Learned estimates of DFT results

ML-r2SCAN gives Ba2BrH3 (P-3m1) a m_e* of 0.59 m_0. ML-r2SCAN gives ZnGa2S4 (R3) a m_e* of 0.257 m_0. ML-r²SCAN+rVV10 predicts that PtS6Te2 (C2/m) has a m_e* of 0.53 m_0. ML-r2SCAN gives Gd7SiO7Se5 (Cmcm) a m_e* of 3.2 m_0. ML-r2SCAN gives BCdNaO3 (P-6) a m_e* of 0.46 m_0. ML-r²SCAN+rVV10 predicts that AlAsMgSe (R3m) has a m_e* of 0.235 m_0. ML-r²SCAN+U gives Ba4FeLuMoO10 (Cc) a m_e* of 3.4 m_0. ML-r²SCAN+rVV10 gives S2O5F2 (P-421c) a m_e* of 0.71 m_0. ML-r²SCAN+U predicts that Bi3Mg2MoO15V3 (C2) has a m_e* of 4.6 m_0. ML-r²SCAN+rVV10 predicts that KF·4H2O (P2_1/c) has a m_e* of 0.55 m_0. ML-r²SCAN+rVV10 predicts that C15H9BrN2O3Fe (P2_1/c) has a m_e* of 7.2 m_0. ML-r²SCAN+U predicts that Mg3Mn3O4(BO3)2 (P1) has a m_e* of 5.1 m_0. ML-r²SCAN+rVV10 predicts that scandium(III) sulfide (P2_1/c) has a m_e* of 1.22 m_0. ML-r2SCAN predicts that BaF2O3W (Pbcm) has a m_e* of 2.70 m_0. ML-r²SCAN+U gives Ca7Mn5O24Pd3Sr (Cm) a m_e* of 0.67 m_0. ML-r²SCAN+U predicts that Ba2Cr2CsF11 (I4/mmm) has a m_e* of 5.2 m_0. ML-HSE06 with spin-orbit coupling where it matters gives CaMgS4Sn2 (R3m) (carriers: both) a m_e* of 0.33 m_0. ML-r²SCAN+rVV10 predicts that Na3SnTe2P3 (R3m) has a m_e* of 0.30 m_0. ML-r2SCAN predicts that CdF5Ga (P2_12_12_1) has a m_e* of 0.48 m_0. ML-r²SCAN+rVV10 gives C15H11IN2O (Pc) a m_e* of 5.9 m_0. ML-r²SCAN+rVV10 gives Br3Rh2Se (P-1) a m_e* of 1.01 m_0. ML-r2SCAN gives ordered MgGe0.5Si0.5N2 (Pmn2_1) a m_e* of 0.30 m_0. ML-HSE06 with spin-orbit coupling where it matters, over all directions gives Tl2BaTe2 (R-3m) a m_e* of 0.43 m_0. ML-r²SCAN+rVV10 gives CsCuSe2 (P2_1/c) a m_e* of 0.87 m_0. ML-r2SCAN gives Al3Pu(BO3)4 (C2) a m_e* of 35 m_0. ML-r²SCAN+rVV10 predicts that Ag2MoO7S (P2_1/c) has a m_e* of 6.6 m_0. ML-r²SCAN+rVV10 gives Cu2FPS4Sn (P2) a m_e* of 0.64 m_0. ML-r²SCAN+rVV10 predicts that Ca6Ge2Se8Te (P1) has a m_e* of 0.67 m_0. ML-r2SCAN gives cadmium metaborate (P6_3) a m_e* of 0.52 m_0. ML-r2SCAN predicts that As2Se4Si (R-3m) has a m_e* of 0.187 m_0. ML-r2SCAN gives potassium indium diphosphate (Cmm2) a m_e* of 0.53 m_0. ML-r²SCAN+rVV10 predicts that O4Sc2Sn (Immm) has a m_e* of 0.65 m_0.